# ML estimates for possibly hypothetical materials (not first-principles results)

We ran ML-r2SCAN with HSE06 band edges on a Pt2Sn3 contact to GaN(0001) (remark: this method failed a lab check) and found that its n-type Schottky barrier height is 0.98 eV.